# Machine-learning estimates

BaPd2GeS4 (I222), at 300 K | ML-r²SCAN+rVV10 | isotopically pure lattice thermal conductivity: 1.55 W/(m K)